Estimated by a model fitted to DFT

ML-r2SCAN+rVV10 run on cubic HfO2(111) on a RbHoS2(0001) substrate finished: ideal work of separation (W_sep) = 0.2 J/m²